Surrogate-model predictions

With ML-predicted r2SCAN+rVV10, we obtain for hexagonal CuS(0001) on trigonal ThCu2P2(10-11) (remark: this method failed a lab check: work of separation) an ideal work of separation (W_sep) of 1.38 J m-2.

With ML-predicted r2SCAN+rVV10, we obtain for hexagonal WC(10-11) on orthorhombic BaZnF4(110) (remark: this method failed a lab check: work of separation) an ideal work of separation (W_sep) of 1.78 J m-2.

With ML-predicted r2SCAN+rVV10, we obtain for orthorhombic Y4C5(010) on trigonal Ni2In3(10-10) an ideal work of separation (W_sep) of 2.14 J m-2.

With ML-predicted r2SCAN+rVV10, we obtain for hexagonal TaSi2(10-10) on rhombohedral Ti5Al2C3(0001) an ideal work of separation (W_sep) of 4.1 J m-2.